Surrogate-model predictions for real and hypothetical materials (not first-principles results)

MgSc2Te4 (C2/m), Co on Sc's site; ML-DD-RSH-CAM (remark: further charges may be stable); transition level above valence band (0/-1): 0.07 eV
(111)-oriented PrAlGe2 surface (Cmcm); ML-r²SCAN+rVV10; work function: 3.87 eV
LiIrAl2 (Fm-3m); ML-r²SCAN+rVV10; shear modulus: 73 GPa
(011)-oriented MgCoSb6 surface (Pmmm); ML-r²SCAN+rVV10; work function: 4.44 eV
(001)-oriented Ca3Mg4Ga4 surface (Immm); ML-r2SCAN; work function: 3.14 eV
(20-1)-oriented Zr3Ge5Ir surface (C2); ML-r2SCAN; adsorption energy of O by r2SCAN: -1.09 eV
Ni3Mo2O8(SeO3) (C2/m); ML-r²SCAN+U, with HSE06's ε∞; static permittivity: 8.4
Ra2PbCeO6 (R-3), neutral O vacancy (V_O), O-rich growth conditions; ML-r2SCAN; defect formation energy: 2.73 eV
ScSO4 (C2/m); ML-vdW-DF3-opt2; energy of formation: -2.37 eV/atom
Cd-doped hcp-Co at 800 K; ML-r2SCAN; free energy of segregation to grain boundaries: -0.58 eV
Eu6Cu3Po2O16 (P-1); ML-r2SCAN; electronic permittivity by r2SCAN: 6.11
single-layer ZrSe2 in contact with AuIn2 (111); ML-r²SCAN+rVV10 with HSE06 band edges (remark: this method failed a lab check); electron barrier: 0.24 eV
Zn0.25Cd0.75S0.3125Te0.6875/CdSe0.5Te0.5 on MgS0.5625Se0.4375(001); ML-HSE06+SOC (remark: this method failed a lab check); electron barrier from the first layer into the second: -0.20 eV
(001)-oriented Ag2Au2In surface (C2/m); ML-r2SCAN; adsorption energy of F by r2SCAN: -0.21 eV
cubic Sc2O3 (100)/trigonal Nd2O3 (0001); ML-r²SCAN+rVV10 with HSE06 band edges (remark: 4f levels left out); valence offset (film less substrate): -0.49 eV
amorphous In0.5Sn0.46Ga0.04O1.73; ML-r2SCAN (remark: a learned potential made the glass); static dielectric constant: 15.4
amorphous HfO2-La2O3-Sc2O3 (27 mol% La2O3 and 19 mol% Sc2O3, balance HfO2); ML-r²SCAN+rVV10 (remark: a learned potential made the glass); Young's modulus: 112 GPa
rhombohedral Al2O3 (11-23)/trigonal Hf2N2S (0001); ML-r²SCAN+rVV10 with HSE06 band edges; valence offset (film less substrate): -2.81 eV
Ba (110) on top of orthorhombic perovskite-type SrHfO3 (001); ML-r²SCAN+rVV10 (remark: this method failed a lab check); work of separation: 1.01 J/m²
Rb2TaCl4F2 (C2/m); ML-r²SCAN+rVV10; shear modulus: 8.6 GPa
amorphous Se36Ga30S24Si10; ML-r²SCAN with HSE06's shift (remark: a learned potential made the glass; this method failed a lab check); predicted Tauc gap: 2.14 eV
Na3Ag7C3 (Immm), neutral Ag vacancy (V_Ag), Ag-rich growth conditions; ML-r2SCAN; defect formation energy: 0.53 eV
single-layer SnSe in contact with TiSe2; ML-r²SCAN+rVV10; unrelaxed work of separation: 0.38 J/m²
Tb2Ni6GaBr9 (P6/mmm); ML-r2SCAN; phonon-limited resistivity at 300 K: 88 μΩ cm